At the ML-r²SCAN+rVV10 level, Cd(0001) on Sr-terminated SrHfO3(010) (remark: this method failed a lab check) shows an interface separation energy of 0.7 J/m².

According to ML-r²SCAN+rVV10 with HSE06 band edges, monolayer SnSe on Sn(101) (remark: this method failed a lab check) has a φBn of 0.7 eV.

At the ML-HSE06 level, PrAcAl2O6 (praseodymium actinium aluminum oxide) [R32] (remark: 4f levels left out) shows an estimated band gap Eg of 5.6 eV.

According to ML-r²SCAN+rVV10, Sr3SbN [P6_3/mmc] has a mh of 0.32 m_0.

At the ML-r2SCAN level, (Dy,U)Ox-inserted amorphous SiO2/HfO2 (inserted cations: 50% Dy, 50% U) (remark: a learned potential made the glass; this method failed a lab check; the HfO2 is largely crystalline) shows a threshold voltage shift ΔVth of -0.19 V.

At the ML-r²SCAN+rVV10 with HSE06 band edges level, Dy(10-10) (P6_3/mmc)/Ag3PS4(010) (Pmn2_1) (remark: this method failed a lab check; 4f levels left out) shows a φBn of 1.1 eV.

According to ML-r²SCAN+rVV10 on a learned potential's paths, Hg migration by the vacancy mechanism in HgBr2 [Pnma] (charge: 2, path: the easiest) has a migration energy barrier of 0.6 eV.

At the ML-r2SCAN level, a dilute W solute in Hf [P63/mmc] shows an enthalpy of dissolution of the solute from its elemental form of 1.4 eV.